{"compound": "ReTa on top of HfO2", "method": "ML-DFT (r2SCAN)", "remark": "a learned potential made the glass; this method failed a lab check", "effective gate work function φ_m,eff [eV]": 3.82}
{"compound": "cubic GaN(110) covered by hexagonal C(0001), coincidence cell 2", "method": "ML-r²SCAN+rVV10 with HSE06 band edges", "remark": "this method failed a lab check", "n-type Schottky barrier [eV]": 1.18}
{"compound": "SiC", "space_group": "P6_3mc, #186", "system": "W-on-Si substitution", "method": "an ML model of the study of a defect (r²SCAN, against HSE06's band edges)", "remark": "further charges may be stable", "energy of formation of the defect with the Fermi energy at the gap centre, in the growth limit that favours it [eV]": 4.13}
{"compound": "In0.375Ga0.625P/In0.25Al0.75As0.9375P0.0625 on InP(001)", "method": "ML-HSE06 + SOC", "remark": "this method failed a lab check", "valence band offset (first layer relative to the second layer) [eV]": 0.14}
{"compound": "Sr3Ga3SbSi2Te14", "space_group": "P321", "system": "(30-32) surface, from the bulk band edges", "method": "ML-DFT (r2SCAN)", "ionization energy [eV]": 5.36}
{"compound": "ZrMo2O8", "space_group": "C2/m, #12", "system": "Nb-on-Zr substitution, Δμ at the growth limit of lowest defect ΔH_f", "method": "ML-r²SCAN+rVV10 with HSE06 band edges", "remark": "further charges may be stable", "formation energy for E_F in the middle of the band gap [eV]": -0.04}
{"compound": "CaAl2Te4", "space_group": "P4/nbm", "system": "Ti on Al's site", "method": "ML-r²SCAN+rVV10 with HSE06 band edges", "remark": "further charges may be stable", "E(1+/0) - E_VBM [eV]": 0.77}
{"compound": "Mn on top of HfO2", "method": "ML-DFT (r2SCAN)", "remark": "a learned potential made the glass; this method failed a lab check", "effective gate work function φ_m,eff [eV]": 4.05}
{"compound": "interface of BaxPb1−xSnO3 (x = 0.5) with BaxPb1−xZrO3 (x = 0.5), pseudomorphic on CaZrO3(001)", "method": "an ML model of a dielectric-dependent hybrid + SOC", "remark": "this method failed a lab check", "conduction band offset (second layer relative to the first layer) [eV]": 1.55}
{"compound": "Li3SrGaSe4 (111) surface", "space_group": "Pca2_1, #29", "method": "ML-r²SCAN+rVV10", "ionization energy [eV]": 5.04}
{"compound": "TlPaF6", "space_group": "R-3m", "system": "F migration by the vacancy mechanism, charge: -1, path: the easiest", "method": "ML-r²SCAN on a learned potential's paths", "diffusion barrier [eV]": 0.19}
{"compound": "cubic PbSe(100) covered by hexagonal Hf(10-10)", "method": "ML-r²SCAN+rVV10", "remark": "this method failed a lab check", "work of separation [J m⁻²]": 2.41}
{"compound": "BaSc2Te4", "space_group": "Pnma, #62", "system": "native Sc interstitial, Δμ at the growth limit of lowest defect ΔH_f", "method": "ML-r²SCAN with HSE06 band edges", "remark": "further charges may be stable", "formation energy for E_F in the middle of the band gap [eV]": 1.25}
{"compound": "Re", "space_group": "P6_3/mmc, #194", "system": "dilute limit of Cu doping", "method": "ML-DFT (r2SCAN)", "solution energy referenced to the solute's elemental chemical potential [eV]": 0.74}
{"compound": "Nb3SIBr6", "space_group": "P3m1, #156", "method": "ML-DFT (r2SCAN)", "isotopically pure average lattice thermal conductivity at 300 K (r2SCAN, BTE) [W/m-K]": 4.0}
{"compound": "CaZn(BO3)F (0001) surface", "space_group": "P-6, #174", "method": "ML-r²SCAN+rVV10", "ionization energy [eV]": 5.87}
{"compound": "a-S-Sb-Ge-As (26 at.% Sb, 22 at.% Ge and 5 at.% As, balance S)", "method": "ML-r²SCAN with HSE06's shift", "remark": "a learned potential made the glass; this method failed a lab check", "estimated E_g (Tauc) [eV]": 1.00}
{"compound": "Mn3Pt", "space_group": "Pm-3m, #221", "method": "ML-DFT (r2SCAN)", "formation energy from the elements [eV/atom]": -0.46}
{"compound": "Al0.8Sc0.2O1.5/1L WSe2 stack", "method": "ML-r²SCAN with hybrid band edges", "remark": "a learned potential made the glass; this method failed a lab check", "conduction band discontinuity (insulator minus the semiconductor) [eV]": 1.62}
{"compound": "interface of NaNbxSb1−xO3 (x = 0.5) with SrTiO3, pseudomorphic on KNbO3(001)", "method": "an ML model of a dielectric-dependent hybrid + SOC", "remark": "this method failed a lab check", "valence band offset (first layer relative to the second layer) [eV]": -0.61}
{"compound": "Na3Al4Sb3O15", "space_group": "P2_1/c, #14", "method": "ML-DFT (r2SCAN)", "estimated energy gap [eV]": 3.45}
{"compound": "CuTi2Se4 (311) surface", "space_group": "Fd-3m, #227", "method": "ML-DFT (PBEsol)", "surface energy per unit area [J m⁻²]": 0.64}
{"compound": "Sn", "space_group": "Fd-3m, #227", "system": "dilute limit of Ag doping", "method": "ML-DFT (r2SCAN)", "solution energy referenced to the solute's elemental chemical potential [eV]": 0.95}
{"compound": "K3CeSc2S6", "space_group": "R-3c", "method": "ML-r²SCAN+rVV10", "average electron effective mass [m_e]": 1.12}
{"compound": "GaAs/Al0.9375Ga0.0625As0.8125P0.1875 on Al0.9375Ga0.0625As(110)", "method": "ML-HSE06 + SOC", "remark": "this method failed a lab check", "conduction band offset (second layer relative to the first layer) [eV]": 0.10}
{"compound": "alpha-Ta", "system": "dilute limit of In doping", "method": "ML-DFT (r2SCAN)", "solution energy referenced to the solute's elemental chemical potential [eV]": 0.12}
{"compound": "Fr3RbY4S8", "space_group": "P63/mmc", "system": "at 300 K", "method": "ML-r²SCAN+rVV10", "lattice thermal conductivity without isotope scattering [W/m-K]": 2.50}
{"compound": "HfNi2Si2 on a CdS(10-10) substrate", "method": "ML-DFT (r2SCAN)", "interface energy E_int [J m⁻²]": 0.71}
{"compound": "NiPd3", "space_group": "Pm", "system": "Ni and Pd on each other's sites, charge: 0", "method": "ML-DFT (r2SCAN)", "site-exchange energy for two neighboring atoms [eV]": 0.05}
{"compound": "amorphous Ge0.6Ca0.4O1.6 on monolayer WSe2", "method": "ML-r²SCAN with hybrid band edges", "remark": "a learned potential made the glass; this method failed a lab check", "conduction band discontinuity (insulator minus the semiconductor) [eV]": 0.88}
{"compound": "orthorhombic PbCl2(001) covered by cubic Pt(100)", "method": "ML-r²SCAN+rVV10 with HSE06 band edges", "remark": "this method failed a lab check", "n-type Schottky barrier [eV]": 1.70}
{"compound": "Mg4Pt5In", "space_group": "P4/mmm, #123", "method": "ML-DFT (r2SCAN)", "bulk elastic modulus [GPa]": 141}